trigonal MgBe13Te14 (P3, #143), magnesium interstitial, in the growth that favours it most; ML-r2SCAN with HSE06 band edges (remark: further charges may be stable); formation energy ΔE_f with the Fermi level at the center of the bandgap: 3.08 eV
AlGaN2(0001) covered by IrTe2; ML-r²SCAN; specific interfacial energy: 1.43 J/m^2
film of HfIr3(111) on tetragonal HfO2(001); ML-r2SCAN+rVV10 (remark: this method failed a lab check); work of separation W_sep: 2.24 J/m^2
amorphous Zn47Sn27Al15W11 oxide; ML-r2SCAN+rVV10 (remark: a learned potential made the glass); modulus of elasticity: 104 GPa